orthorhombic VB(010) on top of cubic Si(110) / ML-r²SCAN+rVV10 (remark: this method failed a lab check) / work of interfacial separation: 4.2 J/m²
YCu2 deposited on 3C-SiC(001) / ML-r2SCAN meta-GGA / interface energy E_int: 1.4 J/m²
CsSbSe3 (Immm) / ML-HSE06, on the structure from r²SCAN+rVV10 / electronic part of the relative permittivity (εel): 6.1
glassy (GeO2)0.62(MgO)0.34(TiO2)0.04 / ML-r2SCAN meta-GGA (remark: a learned potential made the glass) / energy of formation (E_form): -2.4 eV/atom
hexagonal C(0001) on top of PbFCl-type LaSF(101), fit 3 / ML-r²SCAN+rVV10 (remark: this method failed a lab check) / work of interfacial separation: 0.3 J/m²
a-Si0.62Ta0.38OxNy (N/(N+O) = 0.14) / an ML model of a learned potential / mass per unit volume: 4.2 g/cm^3
amorphous Si84Sr16 oxide / ML-r2SCAN meta-GGA (remark: a learned potential made the glass) / energy of formation (E_form): -3.0 eV/atom
(211) NiAs3 surface (I-42d) / ML-r²SCAN+rVV10 / surface energy γ: 0.7 J/m²